Surrogate-model predictions

NaO (10-10) on top of SrBi2O4 (100) by ML-r²SCAN+rVV10 => work of separation 0.8 J/m²
SrSn2As2 (0001) on top of V6Si5 (110) by ML-r²SCAN+rVV10 => work of separation 1.3 J/m²
Im-3m Fe(111) on P-31c Ti6O(10-10) by ML-r²SCAN+rVV10 => work of separation 5.1 J/m²
rhombohedral Ga2O3 (0001) on top of MgBr2 (0001) by ML-r²SCAN+rVV10 => work of separation 0.3 J/m²
Tb2O2Te (103) on top of BaPbO3 (001) by ML-r²SCAN+rVV10 => work of separation 1.7 J/m²
Cu2O (110) on top of SnS (100) by ML-r²SCAN+rVV10 => work of separation 1.2 J/m²
P213 PdGa(110) on P-31m Ta2N(10-10) by ML-r²SCAN+rVV10 => work of separation 3.1 J/m²
YNi2 (110) on top of Mo3Si (100) by ML-r²SCAN+rVV10 => work of separation 4.3 J/m²